According to ML-DFT-r2SCAN, Rh9AlGe2 (P4/mmm) has an absorptive part ε_2 of the complex permittivity for 633 nm light of 38.
According to ML-DFT-r2SCAN, Mo2Mg (I4/mmm) has an absorptive part ε_2 of the complex permittivity for 633 nm light of 30.
At the ML-DFT-r2SCAN level, Ti4P3 (I-43d, cubic) shows an absorptive part ε_2 of the complex permittivity for 633 nm light of 17.
At the ML-DFT-r2SCAN level, HfMoZn (P3m1, trigonal) shows an absorptive part ε_2 of the complex permittivity for 633 nm light of 26.